Estimated by a model fitted to DFT

formula  case  theory  binding energy of the pair in charge state +2 [eV]
bixbyite In2O3  Ba_In-Ta_In complex  surrogate HSE06  0.44